Machine-learning estimates, not calculations

| compound | case | theory | result |
|---|---|---|---|
| ferroelectric orthorhombic HfO2 | nearest-neighbor pair of Li replacing a Hf atom and Fe substituting for Hf | ML-estimated HSE06 | equilibrium binding energy at mid-gap -0.28 eV |
| alpha-quartz SiO2 | Mg_Si-Se_O complex | estimated HSE06 | binding energy evaluated at the conduction band's bottom 0.56 eV |
| θ-Al2O3 | complex of Nb on the Al site and a Cr interstitial | surrogate HSE06 | binding energy (positive if they attract) (between neutral defects) 1.05 eV |